Estimates, from a fitted model

Hint: Cr<sub>2</sub>PRh has an ML-estimated Debye temperature Θ_D of 336 K.
Hint: AgBO2 (R-3m) has an ML-estimated band gap energy of 3.27 electron-volts.
Hint: Li<sub>2</sub>BeSiTe<sub>4</sub> has an ML-estimated band gap energy of 2.20 electron-volts.
Hint: K4SrSi3O9 has an ML-estimated band gap energy of 6.09 electron-volts.
Hint: Ca<sub>8</sub>Mg<sub>3</sub>Pt<sub>2</sub>Cl<sub>6</sub>O<sub>12</sub> has an ML-estimated shear modulus μ of 34 GPa.
Hint: Li<sub>2</sub>Ga<sub>2</sub>GeTe<sub>6</sub> has an ML-estimated band gap energy of 1.35 electron-volts.
Hint: Cu(OCS)<sub>2</sub> has an ML-estimated refractive index of 1.92.
Hint: YbCd4Bi3O10 has an ML-estimated volume per atom of 15.2 Å³.